# Properties predicted by machine learning (not first-principles results)

crystal & functional & remark & ideal work of separation with unrelaxed surfaces [J m-2] \\
\hline
largely disordered SrNi on amorphous HfO2 & ML-r2SCAN & a learned potential made the glass & 2.90 \\